Within ML-r2SCAN+U, triclinic O₂₈RuSi₈Ti₇ (P1) is found to have a compression modulus of 166 GPa.